## Al3Se4 [Fd-3m], (100) surface
ML-r2SCAN results
work function: 4.29 eV

## (01-1)-oriented Ba2Ir7O18 surface [P-1, #2]
ML-r2SCAN results
work function: 5.19 eV